Predictions of a model fitted to DFT for known or invented materials (not calculations).

Within ML-r2SCAN+rVV10, La₃ZnTiS₇ (P6₃) is found to have a hole effective mass along the c axis of 2.22 m_0. Zr₆FeAl₂ in contact with zinc oxide (0001) was studied in ML-r2SCAN with HSE06 band edges (remark: this method failed a lab check), where its Schottky barrier to the valence band equals 3.01 eV.